P21/m PbTi3O7(100) on Fd-3m Gd2Ti2O7(100); ML-r²SCAN+rVV10 with HSE06 band edges (remark: 4f levels left out); ΔE_v (PbTi3O7 relative to Gd2Ti2O7): 0.95 eV